Estimates, from a fitted model

compound | ML-estimated high-frequency dielectric constant
BiNO<sub>4</sub>, 4.21
P63mc Fe2W3O8, 5.7
CoAu2Cl8, 4.24
Co<sub>2</sub>O<sub>3</sub>, 8.2
Rb<sub>2</sub>Tm<sub>2</sub>Ag<sub>3</sub>Dy<sub>3</sub>O<sub>10</sub>, 4.18
Fe2H6Se3S12, 5.6
Hf<sub>0.65</sub>Al<sub>0.35</sub>N<sub>1.15</sub>, 7.3
Ca2I2O, 3.73
Li<sub>2</sub>Be<sub>2</sub>In<sub>3</sub>Sb<sub>2</sub>As<sub>3</sub>, 11.3
Ba<sub>2</sub>Zn<sub>2</sub>Fe<sub>12</sub>O<sub>22</sub>, 4.93
Ge<sub>2</sub>Sb<sub>2</sub>Te<sub>4</sub>Se<sub>3</sub>, 18.6
Sb<sub>0.9</sub>N<sub>0.1</sub>P, 18.4
Re<sub>3</sub>P<sub>7</sub>, 18.0
I<sub>4</sub>KTb, 3.67
LiNbCO<sub>5</sub>, 3.79
CsGa(CN)<sub>4</sub>, 2.24
TmCoBr<sub>5</sub>, 3.67
C2/m Ca2Sn3O8, 3.30
C2/m Rb4V2O7, 2.86
Zn<sub>2</sub>Si, 15.8
PdBr<sub>4</sub> (Cmmm, #65), 7.0
I-42d BeSiAs2, 9.4
Ba<sub>4</sub>Y<sub>2</sub>Te<sub>3</sub>S<sub>4</sub>, 5.8